Approximate values: calculated results with some random noise added.

Q: What is the approximate DFT-HSE06 energy for Ge-site substitution in the Si0.75Ge0.25 interior with respect to the main interfacial site for N in place of Ge or Si at the interface of Si on Si0.75Ge0.25(001) (1.66×10¹⁴ per cm²) (remark: another sort of site lies lower; the alloy is an ordered stand-in; a nearly equal site gives another shift)? A: about 0.0 eV.
In approximate DFT-r2SCAN, the energy of vacancy formation associated with migration of the Pt_{Ag}–V_{Ag} pair in fcc Ag (Fm-3m) is about 0.58 eV.
The entry for Al for Si in the film (site 4, with 6 Ti and 1 Si as neighbours) at a contact of amorphous Ti0.50Si0.50 on Si, sample 6 records the approximate r²SCAN (VASP, unrelaxed) electron Schottky barrier shift Δφ_Bn as about 0.17 eV.
Next is Nb replacing Hf next to N replacing O in m-HfO2, where approximate DFT-r2SCAN puts the minimum energy found with respect to the nearest pair for charge 0 and defect–defect distance 3.84 Å at 0.19 eV.
Based on approximate DFT-HSE06, the energy to transfer the dopant from the Si0.5Ge0.5 interior to the interface for Pb in place of Ge or Si at the interface of Si0.5Ge0.5 on Ge(001) (1.55×10¹⁴ per cm²) (remark: the alloy is an ordered stand-in) is estimated at 0.0 eV.
The approximate r²SCAN+rVV10 functional places the energy per unit area to separate the interface into unrelaxed slabs for monolayer Bi2Se3 on Ti3C2Cl2 at about 0.41 J m-2.
For Mg replacing B next to Mg replacing B in h-BN (P6_3/mmc) (remark: Mg_B–Mg_B can rearrange into a lower defect), the binding energy E_b for neutral defects (positive if bound) expected from approximate DFT-HSE06 is about 2.64 eV.
The predicted energy to transfer the dopant from the In0.5Ga0.5As interior to the interface for interstitial F at the In0.5Ga0.5As/InP(001) interface (areal density 1.43 × 10¹⁴ cm⁻²), using approximate DFT-HSE06, is about -0.1 eV.
Based on approximate DFT-HSE06, the peak energy of the highest guest-atom jump for migration of the Se_{Si}–V_{Si} pair in 3C-SiC (F-43m, 1+ charge state, unpaired electrons: 1) is estimated at 6.20 eV.
With approximate r²SCAN+rVV10 with HSE06 band edges, the CBM of RuTe2 relative to MnTe for RuTe2 (100) on MnTe (10-10) is -1.12 eV.
Approximate DFT-r2SCAN solute segregation energy at the strongest trapping site for In-doped hcp-Co at 600 K: about -0.6 eV.
We report the approximate r²SCAN+rVV10 with HSE06 band edges VBM of BiOBr relative to PtSeS for PtSeS on BiOBr (remark: this method failed a lab check: barrier for holes) as about -1.6 eV.
